Approximate values from a learned model for materials that may not exist (not calculations).

Within ML-r2SCAN0, BaCuNbS4 (I-4) is found to have an ε<sub>∞</sub> of 5.10.